Surrogate-model predictions

According to estimated r2SCAN, mobile interstitial H in the -1 charge state in MoS2 in P63/mmc (bulk 2H) has a kinetic barrier to long-range diffusion of 0.7 eV.

At the ML-HSE06 level, a nitrogen atom at an interstitial site beside a fluorine interstitial in m-ZrO2 (remark: shallow levels aren't counted) shows a E(+3/+2) − E_VBM of 0.53 eV.